| Formula | Symmetry | Method | Magnetic moment per atom [μB/atom] |
|---|---|---|---|
| YMo | I41/amd | ML-r2SCAN meta-GGA | 0.00 |
| Ti2VGa | I4/mmm | ML-r2SCAN meta-GGA | 0.00 |